Surrogate-model predictions

YAg(111)/PtSn$_{2}$(110) by estimated r²SCAN+rVV10 => work of separation 2.17 J/m²
Fm-3m HoAs(100) on Pnma CaZrO3(010) by estimated r²SCAN+rVV10 (remark: this method failed a lab check: work of separation) => work of separation 1.77 J/m²
Nb$_{2}$B$_{3}$(010)/Cr$_{2}$O$_{3}$(01$\bar{1}$2) by estimated r²SCAN+rVV10 (remark: this method failed a lab check: work of separation) => work of separation 2.86 J/m²
TaN(10$\bar{1}$1) (P$\bar{6}$2m)/Ti$_{2}$GaC(0001) by estimated r²SCAN+rVV10 => work of separation 4.24 J/m²
Ir(110)/SrCuAs(11$\bar{2}$0) by estimated r²SCAN+rVV10 (remark: this method failed a lab check: work of separation) => work of separation 3 J/m²
RbLaO$_{2}$(10$\bar{1}$4)/WSe$_{2}$(0001) by estimated r²SCAN+rVV10 => work of separation 0.47 J/m²
hexagonal Co(10$\bar{1}$1)/TeO$_{2}$(101) by estimated r²SCAN+rVV10 (remark: this method failed a lab check: work of separation) => work of separation 1.49 J/m²
P-3m1 Ta2C(0001) on P-3m1 Co2AlSi2(11-20) by estimated r²SCAN+rVV10 => work of separation 4.63 J/m²
HoMg(110)/Ta$_{2}$N(11$\bar{2}$$\bar{1}$) by estimated r²SCAN+rVV10 => work of separation 3.02 J/m²
TaO$_{2}$(100)/Ag$_{2}$SeO$_{4}$(001) by estimated r²SCAN+rVV10 (remark: this method failed a lab check: work of separation) => work of separation 2.58 J/m²
Fm-3m NaCl(100) on Fm-3m GeTe(100) by estimated r²SCAN+rVV10 => work of separation 0.2 J/m²
Pd$_{3}$S(111)/Ti$_{5}$Al$_{2}$C$_{3}$(0001) by estimated r²SCAN+rVV10 => work of separation 4.41 J/m²
V$_{2}$B$_{3}$(010)/CuSe$_{2}$(001) by estimated r²SCAN+rVV10 => work of separation 3.2 J/m²
I41/amd ZrSiO4(100) on P63mc InN(10-10) by estimated r²SCAN+rVV10 => work of separation 0.96 J/m²
I4/mcm Ir3Si(101) on P63/mmc Nb2GaC(0001) by estimated r²SCAN+rVV10 => work of separation 6.28 J/m²
RuAl(110) on a LaInO$_{3}$(010) (orthorhombic perovskite structure) substrate by estimated r²SCAN+rVV10 (remark: this method failed a lab check: a work of adhesion's change between two substrates) => work of separation 2.55 J/m²
Pd(110)/LaZn(110) by estimated r²SCAN+rVV10 => work of separation 4.2 J/m²
NbSe$_{2}$(0001)/InN(11$\bar{2}$0) by estimated r²SCAN+rVV10 (remark: this method failed a lab check: work of separation) => work of separation 0.58 J/m²
P-3m1 SrMg2N2(0001) on R3m Sb2TeSe2(0001) by estimated r²SCAN+rVV10 => work of separation 0.48 J/m²
bcc W(110)/Pr$_{2}$O$_{2}$Se(0001) by estimated r²SCAN+rVV10 (remark: this method failed a lab check: work of separation) => work of separation 1.86 J/m²
Ba$_{2}$ZnO$_{3}$(001)/AgIn$_{5}$Se$_{8}$(001) by estimated r²SCAN+rVV10 => work of separation 0.74 J/m²
P21/m Ir4Si5(001) on Fm-3m LaH2(111) by estimated r²SCAN+rVV10 => work of separation 2.49 J/m²
W$_{2}$C(010)/NaHF$_{2}$(01$\bar{1}$2) by estimated r²SCAN+rVV10 (remark: this method failed a lab check: work of separation) => work of separation 1.02 J/m²
P63/mmc Nb2AlC(10-10) on Fm-3m PbTe(100) by estimated r²SCAN+rVV10 (remark: this method failed a lab check: work of separation) => work of separation 1.31 J/m²
Fm-3m Pb(111) on Pmc21 InGaN2(100) [wurtzite (11-20)] by estimated r²SCAN+rVV10 (remark: this method failed a lab check: work of separation) => work of separation 1.35 J/m²
TaAs(101)/Mo$_{3}$B$_{2}$(201) by estimated r²SCAN+rVV10 => work of separation 3.68 J/m²
ZrSe$_{3}$(001)/KrF$_{2}$(101) by estimated r²SCAN+rVV10 => work of separation 0.22 J/m²
Fm-3m TbAs(100) on Fm-3m Pt(100) by estimated r²SCAN+rVV10 => work of separation 3.2 J/m²
SrO(100)/Gd$_{3}$NbO$_{7}$(010) by estimated r²SCAN+rVV10 => work of separation 0.92 J/m²
P-6m2 MoP(10-10) on Cmcm VB(010) by estimated r²SCAN+rVV10 => work of separation 4.26 J/m²
NiAl(110) on a Ti$_{2}$N(101) (anti-rutile structure) substrate by estimated r²SCAN+rVV10 (remark: this method has passed no lab check, and failed one on pairs that react) => work of separation 2.76 J/m²
Hf(0001) on a Si-terminated La$_{2}$SiO$_{5}$(010) (X1 oxyorthosilicate structure) substrate by estimated r²SCAN+rVV10 (remark: this method failed a lab check: a work of adhesion's change between two substrates) => work of separation 1.66 J/m²